Surrogate-model predictions

compound  method  remark  work of separation [J/m²]
YPt₃ (100) on IrO₂ (101)  ML-predicted r2SCAN+rVV10  -  3
ScRh₃ (100) on YSe (100)  ML-predicted r2SCAN+rVV10  -  3.11
Pm-3m TiRe(111) on P63/mmc Co(0001)  ML-predicted r2SCAN+rVV10  -  4.43
Fm-3m CeO2(110) on Pmc21 AlInN2(100) [wurtzite (11-20)]  ML-predicted r2SCAN+rVV10  -  1.55
Fm-3m Co(100) on Pmn21 Te2SO7(010)  ML-predicted r2SCAN+rVV10  this method failed a lab check: work of separation  0.43
NiSb₂ (101) on AgInSe₂ (101)  ML-predicted r2SCAN+rVV10  this method failed a lab check: work of separation  0.67
Fm-3m LaBi(100) on I41/amd In2S3(001)  ML-predicted r2SCAN+rVV10  this method failed a lab check: work of separation  0.72
FeAl₃Si₂ (001) on InGaAs₂ (100) [zincblende (110)]  ML-predicted r2SCAN+rVV10  this method failed a lab check: work of separation  1.73
SrF₂ (111) on KLaTe₂ (0001)  ML-predicted r2SCAN+rVV10  -  0.14
Ag (110) on SrZn₂P₂ (0001)  ML-predicted r2SCAN+rVV10  this method failed a lab check: work of separation  1.26
HfS₂ (0001) on Ca₃BN₃ (110)  ML-predicted r2SCAN+rVV10  -  0.63
Pd (100) on Sr (101̄1)  ML-predicted r2SCAN+rVV10  -  2.83